Machine-learning estimates, not calculations

Crystal & Theory & Remark & Interfacial work of separation [J/m²] \\
\hline
Ta2Ni(211) [I4/mcm]/Yb(111) [Fm-3m] stack & ML-estimated r²SCAN+rVV10 & - & 2.78 \\
V(110) [Im-3m]/Mo3B2(100) [P4/mbm] stack & ML-estimated r²SCAN+rVV10 & - & 5.41 \\
LaTe(100) [Fm-3m]/WN(10-10) [P-6m2] stack & ML-estimated r²SCAN+rVV10 & - & 2.05 \\
BaTiO3(100) [P4mm]/ThS2(100) [Pnma] stack & ML-estimated r²SCAN+rVV10 & - & 0.57 \\
I4/mmm TiAl3(101) on Pm-3m PdCu3(100) & ML-estimated r²SCAN+rVV10 & - & 3.65 \\
VIr3(111) [Pm-3m]/Ca(100) [Fm-3m] stack & ML-estimated r²SCAN+rVV10 & - & 2.71 \\
Hf(0001) [P63/mmc]/RbLuO2(10-14) [R-3m] stack & ML-estimated r²SCAN+rVV10 & this method failed a lab check: work of separation & 1.17 \\
Cr5B3(001) [I4/mcm]/VIr3(100) [Pm-3m] stack & ML-estimated r²SCAN+rVV10 & - & 7.18 \\
P-43m Cu3VSe4(100) on R-3c LaAlO3(01-12) & ML-estimated r²SCAN+rVV10 & - & 1.04 \\
XeF2(101) [I4/mmm]/In4Sn3O12(001) [P-1] stack & ML-estimated r²SCAN+rVV10 & - & 0.52 \\
ScPt3(100) [Pm-3m]/CuS2(100) [Pa-3] stack & ML-estimated r²SCAN+rVV10 & - & 2.51 \\
YbHg(111) [Pm-3m]/InF3(0001) [R-3c] stack & ML-estimated r²SCAN+rVV10 & this method failed a lab check: work of separation & 2.85 \\
CaHI(001) [P4/nmm]/MgSb2O6(001) [P42/mnm] stack & ML-estimated r²SCAN+rVV10 & - & 0.35 \\
Au(001)/O-terminated PdCoO2(0001) interface & ML-estimated r²SCAN+rVV10 & this method has passed no lab check, and failed one on pairs that react & 1.95 \\
AlO2H(100) [Pnma]/SiGe(110) [F-43m] stack & ML-estimated r²SCAN+rVV10 & - & 0.3 \\
TiSi2(010) [Cmcm]/CsPbCl3(100) [Pm-3m] stack & ML-estimated r²SCAN+rVV10 & this method failed a lab check: work of separation & 1.17 \\
Ba2ZnO3(001) [C2/c]/Sr3As4(110) [Fdd2] stack & ML-estimated r²SCAN+rVV10 & - & 1.2 \\
Fm-3m ThO2(111) on R-3m TlErS2(0001) & ML-estimated r²SCAN+rVV10 & - & 0.3 \\
Ta(110) on Mo2B(101) (CuAl2 structure) & ML-estimated r²SCAN+rVV10 & this method has passed no lab check, and failed one on pairs that react & 5.33 \\
Te2O5(10-1) [P21]/AgI(111)B [F-43m] stack & ML-estimated r²SCAN+rVV10 & - & 0.3 \\
Fm-3m TiC(100) on P63/mmc MnBi(10-10) & ML-estimated r²SCAN+rVV10 & - & 1.17 \\
Cmcm Hf3AlN(001) on Pnma CaZrO3(100) & ML-estimated r²SCAN+rVV10 & this method failed a lab check: work of separation & 2.05 \\
Pt3Si(10-1) [C2/m]/CuAlO2(10-10) [P63/mmc] stack & ML-estimated r²SCAN+rVV10 & this method failed a lab check: work of separation & 1.38 \\
TiSb2(110) [I4/mcm]/MoS2(0001) [R3m] stack & ML-estimated r²SCAN+rVV10 & this method failed a lab check: work of separation & 0.44 \\